Predictions of a model fitted to DFT for possibly hypothetical materials (not first-principles results)

crystal, space group, system, theory, remark, result
monoclinic Li3Hg6P2CS12, No. 8, "N incorporated on the P sublattice, growth conditions most conducive to defect formation", ML-r2SCAN+rVV10 with HSE06 band edges, further charges may be stable, energy of formation for net charge +2 with the electron chemical potential at the VBM 1.9 eV
Ac2SeTeF2, P-3m1, -, ML-r2SCAN, -, formation enthalpy with spin-orbit coupling -3.2 eV atom⁻¹
monoclinic ScMg3Al, No. 11, -, ML-r2SCAN, -, ε′(633 nm) -11
hexagonal La3CuB3Ge2, No. 189, -, ML-r2SCAN, -, optical reflectivity R at 633 nm 48 %
monoclinic In32O47S, No. 5, -, ML-r2SCAN, -, estimated E_gap with SO coupling 1.1 eV
orthorhombic Zr2MnPb3O10, No. 62, -, ML-r2SCAN, -, estimated dE_g/d ln V 0.2 eV
YAl2Cu, P4/mmm, -, ML-r2SCAN, -, interband ε_2 at 1 eV 24
Na3Au3Ga8, Immm, -, ML-r2SCAN, -, optical reflectivity R at 450 nm 65 %
monoclinic K2Ca2O3, No. 12, -, ML-DD-r2SCANH with spin-orbit coupling, -, minimum direct energy gap less the fundamental gap with the dielectric-dependent hybrid DD-r²SCANH 0.04 eV
Au (111)/MnF2 (110), -, -, ML-r2SCAN+rVV10, -, closest atomic contact across the interface 2.5 Å
hexagonal Zn2Ga3O8, No. 186, -, ML-r2SCAN+U, -, hydrostatic bulk modulus 155 GPa
orthorhombic Ge6H10S2O4, No. 72, -, ML-r2SCAN+rVV10, -, energy spacing of the two uppermost valence bands 0.10 eV
rhombohedral LaAlH6, No. 166, -, ML-r2SCAN shifted to the HSE06 gap, -, Δn at 589 nm 0.03
Co (0001) deposited on pseudobrookite-type Ta3N5 (110), -, -, ML-r2SCAN+rVV10, -, interface spacing 1.5 Å
cubic Si3P4, No. 215, -, ML-r2SCAN, -, largest shear piezoelectric strain coefficient 4 pC/N
tetragonal Sc2NiBi8, No. 123, -, ML-r2SCAN, -, luminous transmittance of a 10 nm thick film 17 %